# Predictions of a model fitted to DFT for possibly hypothetical materials (not first-principles results)

compound  space group  system  theory  remark  result
barium strontium zirconium iodide Ba2SrZr3I12  C2/c  -  ML-r2SCAN+U  without LO-TO splitting  top zone-centre optical mode 198 cm⁻¹
Li2MgGa3W6O24  P2  -  ML-r2SCAN+U  -  estimated E_gap 0.78 eV
P63/mmc Ta2AlC(0001) on Fm-3m NaI(100)  -  -  ML-r2SCAN+rVV10 with HSE06 band edges  this method failed a lab check  n-type Schottky barrier 0.78 eV
β-(AlxIn1−x)2O3 (x = 0.75)/β-AlGaO3 heterostructure on a (−201) β-In0.25Ga1.75O3 substrate  -  -  an ML model of a dielectric-dependent hybrid + spin-orbit coupling  this method failed a lab check  valence band step from β-AlGaO3 to β-Al1.5In0.5O3 0.01 eV
RaErSiPd2Pb  P4/mmm  -  ML-DFT-r2SCAN  -  compression modulus 58 GPa
C7H13Cl2N3O2  P21  -  ML-r2SCAN+rVV10  -  effective mass of electrons 8.0 m₀
PbGe2O6  P-31m  -  ML-HSE06, on the structure from B3LYP  -  ion-clamped dielectric constant from the HSE06 hybrid functional 4.73
hafnium tungsten nitride Hf3WN6  Cmc21  -  ML-r2SCAN, without spin-orbit coupling, over all directions  -  effective mass of electrons 1.22 m₀
lithium yttrium iron hydride LiYFeH6  F-43m  temperature: 300  ML-DFT-r2SCAN  -  isotope-pure κ_ph at T = 300 K, averaged over directions (BTE, r2SCAN) 5.5 W/(m K)
LiCuZnBiSe4  I-4  -  ML-DFT-r2SCAN  -  formation energy -0.58 eV/atom
amorphous Zn0.83In0.14Si0.03O1.1  -  -  ML-r2SCAN+rVV10  a learned potential made the glass  elastic modulus 92 GPa
copper molybdenum oxide Cu2MoO4  C2/c  (310) surface plane  ML-r2SCAN+U  -  E_vac − E_VBM 5.82 eV
chromium metal  Im-3m  P as a dilute alloying solute  ML-DFT-r2SCAN  -  heat of solution with respect to the pure elemental solute -0.10 eV
amorphous Ge10Se46Y44  -  -  ML-r2SCAN+rVV10  a learned potential made the glass  mass density 5.15 g/cm^3
antiperovskite Sr3BiN  -  Bi-site vacancy  ML-r2SCAN with HSE06 band edges  further charges may be stable  (0/1+) defect level above the top of the valence band 0.91 eV
cubic PtAs2(100)/cubic Ge(110) junction, fit 2  -  -  ML-r2SCAN+rVV10  this method failed a lab check  W_sep 1.83 J/m2
cesium palladium chloride Cs8PdCl6  P4/mmm  (100) surface plane  ML-r2SCAN+rVV10  -  E_vac − E_VBM 2.33 eV
Nb(110) on YOF(0001) (rhombohedral oxyfluoride type)  -  -  ML-r2SCAN+rVV10 with HSE06 band edges  -  n-type Schottky barrier 2.28 eV
Mn6Co18BP15Rh4  R3  -  ML-DFT-r2SCAN  -  estimated E_gap 0.00 eV
Mg3V4ZnS14  P-1  -  ML-DFT-r2SCAN  -  shear modulus 14.2 GPa
cubic AlP(100) covered by cubic Cr3Si(100)  -  -  ML-r2SCAN+rVV10 with HSE06 band edges  this method failed a lab check  n-type Schottky barrier 0.93 eV
RbAsS3  P21  -  ML-r2SCAN+rVV10  -  formation energy -0.61 eV/atom
amorphous As58Te42 oxide  -  -  ML-r2SCAN+rVV10  a learned potential made the glass  E_form -1.29 eV/atom
silver zinc gallium telluride AgZnGaTe3  Cm  Ag-site vacancy  ML-DD-RSH-CAM  further charges may be stable  (1-/0) defect level above the top of the valence band 0.03 eV
Sr2PtSbO6  C2/m  C-on-Sb substitution  ML-DD-RSH-CAM  further charges may be stable  (1-/0) defect level above the top of the valence band 1.84 eV
trititanium aluminide  Pmmn  Al_Ti + Ti_Al antisite pair, charge: 0  ML-DFT-r2SCAN  -  formation energy of a close antisite pair 0.83 eV
Au(001) on TiC(110) (rock salt type)  -  -  ML-r2SCAN+rVV10  this method failed a lab check  W_sep 2.89 J/m2
R-3m SrSn2As2(0001) on C2/m SrBi2O4(100)  -  -  ML-r2SCAN+rVV10 with HSE06 band edges  this method failed a lab check  n-type Schottky barrier 1.57 eV
BaxSr1−xTiO3 (x = 0.5)/LaScxIn1−xO3 (x = 0.5) heterostructure on a (001) AgNbO3 substrate  -  -  an ML model of a dielectric-dependent hybrid + spin-orbit coupling  this method failed a lab check  conduction band step from Ba0.5Sr0.5TiO3 to LaSc0.5In0.5O3 3.00 eV
cubic AgBr(100)/cubic CaO(100) junction  -  -  ML-r2SCAN+rVV10  this method failed a lab check  W_sep 0.67 J/m2
β-Al0.25In0.5Ga1.25O3/β-Al1.25In0.5Ga0.25O3 on β-Al1.25In0.25Ga0.5O3(010)  -  -  an ML model of a dielectric-dependent hybrid + spin-orbit coupling  this method failed a lab check  conduction band step from β-Al0.25In0.5Ga1.25O3 to β-Al1.25In0.5Ga0.25O3 0.73 eV
amorphous Si0.81H0.11N0.08 (2.302 g/cm3)  -  -  ML-r2SCAN+rVV10  a learned potential made the glass  elastic modulus 109 GPa